# Predictions of a model fitted to DFT for real and hypothetical materials (not first-principles results)

With ML-r²SCAN+rVV10, we obtain for LiTa3O8(110) (C2/c) deposited on Sr2PdO3(001) (Immm) (remark: this method failed a lab check) a work of separation of 0.9 J/m^2.
Calculations on a WC contact on O-terminated diamond(110) with ML-r²SCAN with HSE06 band edges (remark: this method failed a lab check) yield a Schottky barrier height for electrons of 3.3 eV.
With ML-r²SCAN, we obtain for the Sr_Si–Si_Sr double antisite in Sr14Si7Pd2C (space group Pnma) (charge: 0) a formation energy of a close antisite pair of 3.1 eV.
With an ML model of the study of adsorption in HSE06 (starting from r²SCAN's structures), we obtain for the (110) surface of HfZrP2 (space group P4/mmm) a nitrogen adsorption energy calculated with the HSE06 hybrid functional of 0.0 eV.
With ML-r²SCAN+rVV10, we obtain for Fm-3m Li2S(111) on Pnnm FeAs2(101) (remark: this method failed a lab check) a work of separation of 0.5 J/m^2.
With ML-r²SCAN, we obtain for Hf2VAl3 (space group R-3m) a shear modulus of 99 GPa.
Calculations on Li2ZnGeO4 (space group P21/c) with ML-HSE yield a predicted VBM–CBM gap of 5.0 eV.
With ML-r²SCAN, we obtain for Al3Sc4La2C3 (space group C2/c) a shear modulus of 51 GPa.